Predictions of a model fitted to DFT for materials that may not exist (not first-principles results):

orthorhombic gold(III) oxide (010) on top of tetragonal magnesium fluoride (101); ML-r2SCAN+rVV10 with HSE06 band edges; VBM of Au$_{2}$O$_{3}$ relative to MgF$_{2}$: 3.1 eV
rhombohedral SmSI (0001) on top of orthorhombic Bi$_{2}$TeO$_{6}$ (010); ML-r2SCAN+rVV10 with HSE06 band edges (remark: 4f levels left out); VBM of SmSI relative to Bi$_{2}$TeO$_{6}$: 1.0 eV